Estimates for ideal, clean interfaces

Task: estimate the ML-r2SCAN+rVV10 result for P63/mmc YSF(0001) on Fm-3m Na2Te(110).
Answer: separation work 0.72 J/m²

Task: estimate the ML-r2SCAN+rVV10 result for orthorhombic PtSi(011)/cubic SrTl(100).
Answer: separation work 2.1 J/m²

Q: What does ML-r2SCAN+rVV10 give for bcc Nb(110)/C15 LuIr2(100)?
A: The separation work is 4.46 J/m².

Q: What does ML-r2SCAN+rVV10 give for hexagonal NbAu2(10-10)/fcc Pd(111)?
A: The separation work is 5.14 J/m².

Q: What does ML-r2SCAN+rVV10 give for cubic AlAs(110)/tetragonal PbClF(001)?
A: The separation work is 0.28 J/m².

Task: estimate the ML-r2SCAN+rVV10 result for P-3m1 La2O3(0001) on R-3m RbSmS2(11-20).
Answer: separation work 0.89 J/m²

Task: estimate the ML-r2SCAN+rVV10 result for hexagonal BaAg5(10-10)/tetragonal CuGaTe2(103) (remark: this method failed a lab check: work of separation).
Answer: separation work 1.38 J/m²

Task: estimate the ML-r2SCAN+rVV10 result for γ′-Cu3Al(100)/cubic Co2MnSi(111).
Answer: separation work 3.48 J/m²

Task: estimate the ML-r2SCAN+rVV10 result for P63/mmc YCuO2(10-10) on I-42d CaGeN2(110).
Answer: separation work 1.52 J/m²

Q: What does ML-r2SCAN+rVV10 give for La(001)/NiGe(011) (remark: this method has passed no lab check, and failed one on pairs that react)?
A: The ideal work of separation (W_sep) is 2.79 J/m².

Q: What does ML-r2SCAN+rVV10 give for I-42m Cu2CdGeTe4(001) on Ima2 Ba2In2O5(100)?
A: The separation work is 2.01 J/m².

Q: What does ML-r2SCAN+rVV10 give for cubic Ta3Al2C(100)/monoclinic ScNbO4(010) (remark: this method failed a lab check: work of separation)?
A: The separation work is 2.05 J/m².

Q: What does ML-r2SCAN+rVV10 give for Ag(111)/diamond-type C(110) (remark: this method failed its lab check)?
A: The ideal work of separation (W_sep) is 1.99 J/m².

Task: estimate the ML-r2SCAN+rVV10 result for cubic ScSb(100)/hexagonal NbN(10-10).
Answer: separation work 1.28 J/m²

Task: estimate the ML-r2SCAN+rVV10 result for C2/c LuNbO4(110) on Immm CsS(011).
Answer: separation work 0.96 J/m²

Task: estimate the ML-r2SCAN+rVV10 result for cubic Na2Se(111)/cubic CoAl2O4(100).
Answer: separation work 0.92 J/m²

Task: estimate the ML-r2SCAN+rVV10 result for P63/mmc Tc(0001) on Fm-3m Rh(100).
Answer: separation work 5.31 J/m²

Q: What does ML-r2SCAN+rVV10 give for Fm-3m Pd(111) on P63/mmc InSe(0001) (remark: this method failed a lab check: work of separation)?
A: The separation work is 1.05 J/m².

Q: What does ML-r2SCAN+rVV10 give for fcc Pt(111)/ilmenite-type CaSnO3(0001) (remark: this method failed a lab check: work of separation)?
A: The separation work is 0.79 J/m².

Task: estimate the ML-r2SCAN+rVV10 result for Pbcn W2C(101) on Fm-3m Rb2Te(111) (remark: this method failed a lab check: work of separation).
Answer: separation work 0.84 J/m²

Q: What does ML-r2SCAN+rVV10 give for CuZn(110) on Ta-ended Ta2AlC(0001) (211 MAX structure) (remark: this method has passed no lab check, and failed one on pairs that react)?
A: The ideal work of separation (W_sep) is 3.95 J/m².

Task: estimate the ML-r2SCAN+rVV10 result for cubic AlP(110)/orthorhombic Ge2ON2(110).
Answer: separation work 1.72 J/m²

Task: estimate the ML-r2SCAN+rVV10 result for rhombohedral Ni3C(01-12)/rhombohedral MgTiO3(0001) (remark: this method failed a lab check: work of separation).
Answer: separation work 1.96 J/m²

Task: estimate the ML-r2SCAN+rVV10 result for cubic MgSe2(100)/cubic NaCl(100).
Answer: separation work 0.2 J/m²

Task: estimate the ML-r2SCAN+rVV10 result for orthorhombic IrGe(001)/L12 ThRh3(100).
Answer: separation work 3.8 J/m²

Task: estimate the ML-r2SCAN+rVV10 result for Be(0001)/WC-terminated W2C(110) (remark: this method has passed no lab check, and failed one on pairs that react).
Answer: ideal work of separation (W_sep) 3.75 J/m²

Q: What does ML-r2SCAN+rVV10 give for Fm-3m Cu(110) on P42/mnm MoO2(100)?
A: The separation work is 1.27 J/m².

Q: What does ML-r2SCAN+rVV10 give for bcc V(110)/orthorhombic NiGe(001)?
A: The separation work is 3.78 J/m².

Task: estimate the ML-r2SCAN+rVV10 result for tetragonal Si3Ge(110) [diamond structure (100)]/monoclinic AlNbO4(001).
Answer: separation work 0.86 J/m²

Q: What does ML-r2SCAN+rVV10 give for L10 MnPt(001)/hexagonal CaIn2P2(0001) (remark: this method failed a lab check: work of separation)?
A: The separation work is 2.28 J/m².

Task: estimate the ML-r2SCAN+rVV10 result for orthorhombic Ag3Sn(021)/rhombohedral Fe2O3(10-11) (remark: this method failed a lab check: work of separation).
Answer: separation work 1.28 J/m²

Task: estimate the ML-r2SCAN+rVV10 result for P63/mmc Ti3SiC2(0001) on P63/mmc Os(0001).
Answer: separation work 5.55 J/m²